Compound & Method & Remark & Hole barrier [eV] \\
\hline
R-3m Sb(0001) on Amm2 KNbO3(100) & ML-r²SCAN+rVV10 with HSE06 band edges & this method failed a lab check & 2.20 \\
Y$_{3}$Ge$_{5}$(011) deposited on Ca$_{2}$SiO$_{4}$(100) & ML-r²SCAN+rVV10 with HSE06 band edges & this method failed a lab check & 4.05 \\
TiAl(001) deposited on MoSe$_{2}$(0001) & ML-r²SCAN+rVV10 with HSE06 band edges & this method failed a lab check & 0.79 \\
TiSi$_{2}$(111) (Fddd) deposited on BaSnO$_{3}$(100) & ML-r²SCAN+rVV10 with HSE06 band edges & this method failed a lab check & 3.05 \\
Pm-3n Nb3Te(110) on P-31m CdAs2O6(10-10), fit 2 & ML-r²SCAN+rVV10 with HSE06 band edges & this method failed a lab check & 3.97 \\
TaRu(101) deposited on Ba$_{2}$PdF$_{6}$(100) & ML-r²SCAN+rVV10 with HSE06 band edges & this method failed a lab check & 2.80 \\
PtGe$_{2}$(010) deposited on AlGaAs$_{2}$(112) [zincblende (110)] & ML-r²SCAN+rVV10 with HSE06 band edges & this method failed a lab check & 0.66 \\
VNi$_{3}$(101) deposited on HgSe(110) (F-43m) & ML-r²SCAN+rVV10 with HSE06 band edges & this method failed a lab check & 0.79 \\
MgAu(100) deposited on OsAl$_{2}$(110), coincidence cell 3 & ML-r²SCAN+rVV10 with HSE06 band edges & this method failed a lab check & 0.28 \\
Fm-3m Al(110) on I-42d ZnSnSb2(100) & ML-r²SCAN+rVV10 with HSE06 band edges & this method failed a lab check & 0.00 \\
Pd4Se(001) contact on Ag2BaSnSe4(010) & ML-r²SCAN+rVV10 with HSE06 band edges & this method failed a lab check & 0.04 \\
ZrAl$_{3}$(101) deposited on cubic LaAlO$_{3}$(110) & ML-r²SCAN+rVV10 with HSE06 band edges & this method failed a lab check & 4.24 \\
TmTl(110) deposited on AlN(11-20), coincidence cell 2 & ML-r²SCAN+rVV10 with HSE06 band edges & this method failed a lab check; 4f levels left out & 3.18 \\
P4/mmm MnIr(110) on Pm-3m BaZrO3(100), fit 2 & ML-r²SCAN+rVV10 with HSE06 band edges & this method failed a lab check & 3.16 \\
Pt(110) deposited on Ag$_{3}$AsSe$_{4}$(010) (Pmn2$_{1}$) & ML-r²SCAN+rVV10 with HSE06 band edges & this method failed a lab check & 0.50 \\
I41md NbAs(001) on Cmc21 Gd3GaO6(110) & ML-r²SCAN+rVV10 with HSE06 band edges & this method failed a lab check; 4f levels left out & 3.81 \\
Pm-3m VTc(100) on P4/nmm LaOH(001) & ML-r²SCAN+rVV10 with HSE06 band edges & this method failed a lab check & 3.05 \\
hexagonal La(0001) deposited on Y$_{3}$TaO$_{7}$(110) & ML-r²SCAN+rVV10 with HSE06 band edges & this method failed a lab check & 4.61 \\
Pm-3m Fe4N(100) on Pm-3m BaSnO3(100), fit 2 & ML-r²SCAN+rVV10 with HSE06 band edges & this method failed a lab check & 2.99 \\
CuAl(11-2) deposited on CuAlS$_{2}$(110) & ML-r²SCAN+rVV10 with HSE06 band edges & this method failed a lab check & 1.58 \\
W$_{2}$B(211) deposited on HfS$_{3}$(001) & ML-r²SCAN+rVV10 with HSE06 band edges & this method failed a lab check & 1.78 \\
I4/mmm Hf3Te2(001) on F-43m CdSe(110) & ML-r²SCAN+rVV10 with HSE06 band edges & this method failed a lab check & 1.50 \\
Pm-3m FeNi3(100) on R3m MoS2(0001), fit 2 & ML-r²SCAN+rVV10 with HSE06 band edges & this method failed a lab check & 0.77 \\
Pnma IrSi(011) on Fm-3m HgF2(111) & ML-r²SCAN+rVV10 with HSE06 band edges & this method failed a lab check & 2.65 \\
NbRu(110) deposited on InGaSb$_{2}$(100) [zincblende (110)] & ML-r²SCAN+rVV10 with HSE06 band edges & this method failed a lab check & 0.23 \\
Ti$_{2}$N(110) deposited on CuScS$_{2}$(11-20) & ML-r²SCAN+rVV10 with HSE06 band edges & this method failed a lab check & 1.29 \\
TaB(010) deposited on CaO(100) & ML-r²SCAN+rVV10 with HSE06 band edges & this method failed a lab check & 4.36 \\
NbSb$_{2}$(20-1) deposited on ZnPdF$_{6}$(01-12) & ML-r²SCAN+rVV10 with HSE06 band edges & this method failed a lab check & 3.19 \\
TiSi$_{2}$(010) (Cmcm) deposited on NaTlO$_{2}$(10-14) & ML-r²SCAN+rVV10 with HSE06 band edges & this method failed a lab check & 2.36 \\
TiAl$_{3}$(112) deposited on rhombohedral LaAlO$_{3}$(10-14) & ML-r²SCAN+rVV10 with HSE06 band edges & this method failed a lab check & 4.19 \\
MgAg(100) deposited on CdAs$_{2}$(100) & ML-r²SCAN+rVV10 with HSE06 band edges & this method failed a lab check & 0.82 \\
δ-NbN(100) deposited on Sr$_{2}$TiO$_{4}$(001) & ML-r²SCAN+rVV10 with HSE06 band edges & this method failed a lab check & 3.45 \\